Surrogate-model predictions

Compound & Theory & Remark & Ideal work of separation (W$_{sep}$) [J/m^2] \\
\hline
cubic YNiBi (100)/cubic KCl (100) interface & ML-predicted r²SCAN+rVV10 & - & 0.62 \\
rhombohedral Bi$_4$Se$_3$ (0001)/tetragonal Mo$_3$B$_2$ (100) interface & ML-predicted r²SCAN+rVV10 & - & 2.43 \\
face-centered cubic Pt (100)/face-centered cubic Al (110) interface & ML-predicted r²SCAN+rVV10 & - & 5.46 \\
cubic ZnTe (100)/cubic InP (100) interface & ML-predicted r²SCAN+rVV10 & - & 1.64 \\
hexagonal MnSb (10$\bar{1}$0)/tetragonal KrF$_2$ (101) interface & ML-predicted r²SCAN+rVV10 & this method failed a lab check: work of separation & 2.48 \\
C15 PrPt$_2$ (111)/monoclinic CaGa$_4$O$_7$ (100) interface & ML-predicted r²SCAN+rVV10 & this method failed a lab check: work of separation & 3.25 \\
hexagonal WC (11$\bar{2}$0)/β-ZrMo$_2$O$_8$ (20$\bar{1}$) interface & ML-predicted r²SCAN+rVV10 & this method failed a lab check: work of separation & 2.09 \\
cubic ZrMo$_2$ (100)/cubic LaSb (100) interface & ML-predicted r²SCAN+rVV10 & - & 2.18 \\
hexagonal MgTe (10$\bar{1}$0)/rhombohedral RbLuO$_2$ (10$\bar{1}$4) interface & ML-predicted r²SCAN+rVV10 & - & 0.89 \\
TiSi$_2$ (010) [Cmcm]/face-centered cubic Pt (100) interface & ML-predicted r²SCAN+rVV10 & - & 5.13 \\
tetragonal Ta$_5$Si$_3$ (110)/cubic RuAl (110) interface & ML-predicted r²SCAN+rVV10 & - & 4.62 \\
hexagonal Pt$_2$Si$_3$ (10$\bar{1}$0)/rhombohedral Ni$_3$S$_2$ (10$\bar{1}$1) interface & ML-predicted r²SCAN+rVV10 & - & 1.63 \\